crystal	space group	theory	energy separation to the next conduction band of the same spin [eV]
LaAlFe8Sb2O16	P1	ML-r²SCAN+U	0.17
LaFeO2	P63/mmc	ML-r²SCAN+U	0.08
RbIr2F11	I4/mcm	ML-r²SCAN	0.01
LiZn2PuO6	P21/c	ML-r²SCAN	0.00
CuMnNbSe3	C2/m	ML-r²SCAN+rVV10	0.15
Fr2NpBr2Cl4	I4/mmm	ML-r²SCAN+rVV10	0.02
Ta2MoO6	P42/mnm	ML-r²SCAN+U	0.19
FeAs3(PO4)6	R3	ML-r²SCAN+U	0.02
KCuFe2Br8	C2/m	ML-r²SCAN+U+rVV10	0.03
green phase Lu211	-	ML-r²SCAN	0.00
K2CuBr4	P4/mmm	ML-r²SCAN+rVV10	3.10
YFeON	Pca2_1	ML-r²SCAN	0.02
AlMo(BO3)2	R-3	ML-r²SCAN+U	0.05
BaSr2Zn2NiF12	Pnma	ML-r²SCAN+U	0.01
Sr2VSiO6	Fm-3m	ML-r²SCAN+U	0.04
Cs3CuTh2Te6	C2/m	ML-r²SCAN+rVV10	0.14